Provenance: each value below was estimated by a machine-learned model emulating the named method, and none was calculated or measured. Some random noise has been added.

Evaluating the film-substrate work of separation (including relaxation, with the impurity remaining on the surface where it is more stable) for Y(0001) in contact with rock salt-type MgO(001) across an interface containing a sheet density of 6.8e14 B atoms per cm² (remark: this method failed a lab check: a work of adhesion's change between two substrates) with ML-r2SCAN+rVV10 gives 0.89 J/m2.
With the ML-HSE06 functional, the association energy (energy released on pairing, with all species neutral) for the 1NN complex of the Li_Ge substitutional defect with S on a host lattice site in germanium works out to 2.8 eV.
Estimated bulk-to-interface segregation energy for Se at a site normally held by Si placed at the TaSi2 (CrSi2 type)-on-SiGe(110) interface (remark: an idealized interface) (ML-r2SCAN): about -1.28 eV.
The film-substrate work of separation (including relaxation, with the impurity remaining on the surface where it is more stable) that ML-r2SCAN assigns to the Au(111)/MnP-type PdSi(111) boundary decorated with F at 3.8 atoms per nm² (remark: not checked against measurements) is 0.86 J/m2.
The binding energy (cost of moving the two defects far apart, all species neutral) that ML-HSE06 assigns to SiGe with interstitial Li sitting right next to B on the Ge sublattice is 1.1 eV.
Within ML-r2SCAN, the relaxed interfacial work of separation for Au(111) in contact with Co-ended CoSi(111) (FeSi structure) across an interface containing 1.0e15 atoms/cm² of Mn (remark: not checked against measurements) comes to 2.6 J/m².
Method: ML-r2SCAN; property: segregation energy (minimum dopant energy over interface sites minus its energy within the semiconductor); structure: a single Co interstitial at the interface between WGe2 and Si(001) (remark: an idealized interface); value: -1.8 eV.
[ML-r2SCAN+rVV10] The film-substrate work of separation (including relaxation, with the impurity remaining on the surface where it is more stable) for Co(0001)/TiO2(100) (rutile structure) with 0.13 ML of O between film and substrate (remark: this method failed a lab check: a work of adhesion's change between two substrates) is 1.1 J/m².
For the interface between Pd(001) and W2C(111) (ζ-Fe2N structure) containing F at 1/2 monolayer coverage (remark: this method has passed no lab check, and failed one on pairs that react), the relaxed separation energy per unit area expected from ML-r2SCAN+rVV10 is 0.97 J/m².
The ML-HSE06 binding energy (drop in energy from two distant neutral defects to one neutral pair) for the nearest-neighbour pair of the Cr-on-Ga substitution and interstitial Al in crystalline InGaZnO4, with Ga and Zn ordered in rows is -0.2 eV.
ML-HSE06 puts the association energy (energy released on pairing, with all species neutral) for substitutional Pd on the Zn site with substitutional Cu on the Zn site as its nearest neighbour in ZnTe at 1.5 eV.
Applied to the Zn_Si substitutional defect at the junction of amorphous Lu0.8Ti0.2O1.6 and Si(001) (remark: an idealized interface; a learned potential made the glass), ML-r2SCAN gives the energy of segregation (dopant at the optimal interface site minus dopant in the semiconductor) as -0.4 eV.
